# Properties predicted by machine learning for real and hypothetical materials (not first-principles results)

Calculations on 1L MoSSe (Se side down) in contact with Mg (0001) with ML-r2SCAN+rVV10 yield a rigid work of separation of 0.5 J m⁻².
With ML-r2SCAN+rVV10, we obtain for 1L ZrNCl in contact with Sn (101) a rigid work of separation of 0.3 J m⁻².
With ML-r2SCAN+rVV10, we obtain for 1L Bi2Te3 in contact with TaN (110) a rigid work of separation of 2.7 J m⁻².
With ML-r2SCAN+rVV10, we obtain for 1L WSSe (Se side down) in contact with Au (110) a rigid work of separation of 0.7 J m⁻².